Formula  Space group  Case  Method  Remark  Transition level ε(0/-1) measured from the VBM [eV]
Cu2B2SeS3  C2, no. 5  carbon dopant on a sulfur site (C_S)  ML-r2SCAN with HSE06 band edges  further charges may be stable  0.4
NbLiO2  P63/mmc, no. 194  hydrogen interstitial defect (H_i)  ML-r2SCAN with HSE06 band edges  further charges may be stable  1.9
Li3SbS3  Pna21, no. 33  sulfur vacancy (V_S)  ML-r2SCAN+rVV10 with HSE06 band edges  further charges may be stable  2.8
KAsF6  R-3m  C on As's site  ML-HSE06 hybrid DFT  further charges may be stable  2.9
NaErO2  C2/c  H on O's site  ML-r2SCAN with HSE06 band edges  further charges may be stable; 4f levels left out  5.3
Ba3(BO3)As  P63/mmc  N on O's site  ML-DD-RSH-CAM  further charges may be stable  0.9
VMgBiO5  P21/c, no. 14  hydrogen interstitial defect (H_i)  ML-r2SCAN with HSE06 band edges  further charges may be stable  4.1
SnMgN2  I-42d, no. 122  nitrogen vacancy (V_N)  ML-DD-RSH-CAM  further charges may be stable  2.9
CdAs  Pbca, no. 61  lithium dopant on an arsenic site (Li_As)  ML-DD-RSH-CAM  further charges may be stable  0.2
GeSeS  P21/c, no. 14  aluminum dopant on a germanium site (Al_Ge)  ML-HSE06 hybrid DFT  further charges may be stable  0.6
CsSi3BP4  C2/m, no. 12  phosphorus self-interstitial (P_i)  ML-HSE06 hybrid DFT  further charges may be stable  1.1
H3OI  R3m, no. 160  iodine vacancy (V_I)  ML-r2SCAN with HSE06 band edges  further charges may be stable  3.4
Si3N4  P63/m, no. 176  silicon vacancy (V_Si)  ML-r2SCAN with HSE06 band edges  further charges may be stable  1.6
NbInSr2O6  P21/c, no. 14  fluorine dopant on an oxygen site (F_O)  ML-r2SCAN with HSE06 band edges  further charges may be stable  4.6
InBi6Y17O36  P1, no. 1  indium self-interstitial (In_i)  ML-HSE06 hybrid DFT  further charges may be stable  2.7